Estimates for ideal, clean interfaces

| crystal | functional | remark | result |
|---|---|---|---|
| F-43m copper(I) bromide (100) grown on Pnnm iron diphosphide (101) | estimated r2SCAN+rVV10 | - | work of interfacial separation 1 J/m² |
| Pm-3m HoRh(111) grown on P3_221 silica(01-11) | estimated r2SCAN+rVV10 | this method failed a lab check: work of separation | work of interfacial separation 2.5 J/m² |
| Pm-3m Ni3Ge(110) grown on P2_13 RuGe(100) | estimated r2SCAN+rVV10 | this method failed a lab check: work of separation | work of interfacial separation 4 J/m² |
| P6_3/mmc molybdenum ditelluride (0001) grown on P-31m lead metaantimonate (11-20) | estimated r2SCAN+rVV10 | - | work of interfacial separation 0.3 J/m² |
| Pm-3m HfRu(111) on R-3 NiTiO3(0001) | estimated r2SCAN+rVV10 | this method failed a lab check: work of separation | work of interfacial separation 2.4 J/m² |
| Pm-3m LaPd3(100) grown on P6_3/mmc sodium arsenide (0001) | estimated r2SCAN+rVV10 | this method failed a lab check: work of separation | work of interfacial separation 1.4 J/m² |
| I4/mmm bismuth oxyselenide (101) grown on P2_1/m PbTi3O7(101) | estimated r2SCAN+rVV10 | - | work of interfacial separation 0.7 J/m² |
| P-6m2 tungsten carbide (10-11) grown on Pm-3m SmRh(111) | estimated r2SCAN+rVV10 | - | work of interfacial separation 3.7 J/m² |
| film of CuPd(110) on magnesium oxide (001) | estimated r2SCAN+rVV10 | this method failed a lab check: a work of adhesion's change between two substrates | work of separation (WoS) 1 J/m² |
| Fm-3m Au(110) on F-43m LiZnN(110) | estimated r2SCAN+rVV10 | this method failed a lab check: work of separation | work of interfacial separation 1.7 J/m² |
| P6_3/mmc CaIn2P2(0001) grown on Cmc2_1 dicesium trisulfide (110) | estimated r2SCAN+rVV10 | - | work of interfacial separation 0.6 J/m² |
| Pnma dicobalt silicide (100) grown on Fd-3m bismuth iridate (100) | estimated r2SCAN+rVV10 | - | work of interfacial separation 2.7 J/m² |
| Im-3m sodium(110) grown on Cmcm LaRh(010) | estimated r2SCAN+rVV10 | - | work of interfacial separation 0.6 J/m² |
| P-6m2 molybdenum phosphide (10-11) grown on P4/nmm NaMgAs(101) | estimated r2SCAN+rVV10 | this method failed a lab check: work of separation | work of interfacial separation 1.4 J/m² |
| F-43m gallium arsenide (110) grown on Fm-3m thallium hexachloroplatinate (110) | estimated r2SCAN+rVV10 | - | work of interfacial separation 0.4 J/m² |
| film of CuAu(101) on O-ended PtCoO2(01−11) | estimated r2SCAN+rVV10 | this method has passed no lab check, and failed one on pairs that react | work of separation (WoS) 1.8 J/m² |